Surrogate-model predictions

When a hexagonal VB2(10-12)/orthorhombic SrSn(001) junction is calculated with ML-r2SCAN+rVV10, the work per unit area to separate the interface into two free surfaces is 2.28 J m-2.
When a cubic NbC(100)/tetragonal Ca2ZnN2(001) junction is calculated with ML-r2SCAN+rVV10 (remark: this method failed a lab check: work of separation), the work per unit area to separate the interface into two free surfaces is 1.02 J m-2.
We ran ML-r2SCAN+rVV10 on a fcc Pt(100)/orthorhombic Pd7Se4(010) junction and found that its work per unit area to separate the interface into two free surfaces is 2.74 J m-2.
We ran ML-r2SCAN+rVV10 on a hexagonal Nb4AlC3(0001)/perovskite YScO3(100) junction (remark: this method failed a lab check: work of separation) and found that its work per unit area to separate the interface into two free surfaces is 2.13 J m-2.
When a pyrite-type CuS2(100)/α-Pt2Si(100) junction is calculated with ML-r2SCAN+rVV10, the work per unit area to separate the interface into two free surfaces is 1.38 J m-2.
We ran ML-r2SCAN+rVV10 on a hexagonal Sr(10-10)/FeB-type ZrGe(010) junction and found that its work per unit area to separate the interface into two free surfaces is 1.71 J m-2.
When a delafossite PtCoO2(0001)/tetragonal Na2HgO2(001) junction is calculated with ML-r2SCAN+rVV10 (remark: this method failed a lab check: work of separation), the work per unit area to separate the interface into two free surfaces is 1.18 J m-2.
When a δ-Ni2Si(001)/spinel MgIn2S4(100) junction is calculated with ML-r2SCAN+rVV10 (remark: this method failed a lab check: work of separation), the work per unit area to separate the interface into two free surfaces is 1.44 J m-2.
When a fcc Pd(100)/orthorhombic LaScO3(100) junction is calculated with ML-r2SCAN+rVV10 (remark: this method failed a lab check: work of separation), the work per unit area to separate the interface into two free surfaces is 1.56 J m-2.
When a hexagonal Sc5Si3(10-10)/CsCl-type TbZn(110) junction is calculated with ML-r2SCAN+rVV10, the work per unit area to separate the interface into two free surfaces is 2.37 J m-2.
We ran ML-r2SCAN+rVV10 on a tetragonal MoO2(100)/β-Lu2Si2O7(110) junction (remark: this method failed a lab check: work of separation) and found that its work per unit area to separate the interface into two free surfaces is 0.95 J m-2.
When P6/mmm YCo5(10-10) on I4/mmm NbGa3(101) is calculated with ML-r2SCAN+rVV10, the work per unit area to separate the interface into two free surfaces is 3.98 J m-2.
When a spinel MgIn2S4(100)/rhombohedral NaTmS2(10-14) junction is calculated with ML-r2SCAN+rVV10, the work per unit area to separate the interface into two free surfaces is 0.59 J m-2.
We ran ML-r2SCAN+rVV10 on a tetragonal TiSb2(101)/CsCl-type TmTl(111) junction and found that its work per unit area to separate the interface into two free surfaces is 2 J m-2.
We ran ML-r2SCAN+rVV10 on a cubic K2SiF6(111)/trigonal SiO2(10-10) junction and found that its work per unit area to separate the interface into two free surfaces is 0.52 J m-2.
We ran ML-r2SCAN+rVV10 on a hexagonal Ti2AlC(0001)/β-YSF(10-10) junction (remark: this method failed a lab check: work of separation) and found that its work per unit area to separate the interface into two free surfaces is 1.73 J m-2.
We ran ML-r2SCAN+rVV10 on I4/mmm Sr2TiO4(001) on P21/c NdS2(010) and found that its work per unit area to separate the interface into two free surfaces is 0.87 J m-2.
We ran ML-r2SCAN+rVV10 on a tetragonal Zr2Si(001)/monoclinic TaAs2(20-1) junction and found that its work per unit area to separate the interface into two free surfaces is 3.62 J m-2.
We ran ML-r2SCAN+rVV10 on a tetragonal Ir3Si(101)/pyrite-type PdSb2(111) junction and found that its work per unit area to separate the interface into two free surfaces is 2.76 J m-2.
We ran ML-r2SCAN+rVV10 on P63/mmc Ta3AlC2(0001) on Pm-3m ZrRh3(111) and found that its work per unit area to separate the interface into two free surfaces is 5.35 J m-2.
We ran ML-r2SCAN+rVV10 on a hexagonal Ti(0001)/fcc Al(100) junction and found that its work per unit area to separate the interface into two free surfaces is 3.76 J m-2.
When a tetragonal Ba2ZnN2(001)/tetragonal BaTe3(001) junction is calculated with ML-r2SCAN+rVV10, the work per unit area to separate the interface into two free surfaces is 0.64 J m-2.
When a hexagonal Ti2InN(0001)/zircon-type NbBO4(110) junction is calculated with ML-r2SCAN+rVV10 (remark: this method failed a lab check: work of separation), the work per unit area to separate the interface into two free surfaces is 3.92 J m-2.
When a tetragonal Fe2B(001)/tetragonal HfO2(001) junction is calculated with ML-r2SCAN+rVV10 (remark: this method failed a lab check: work of separation), the work per unit area to separate the interface into two free surfaces is 1.92 J m-2.